Estimates for ideal, clean interfaces

Q: What does estimated r2SCAN+rVV10 give for a film of hexagonal Sr$_3$GaN$_3$(0001) on rhombohedral bismuth triiodide (0001)?
A: The work of separation is 0.49 J/m².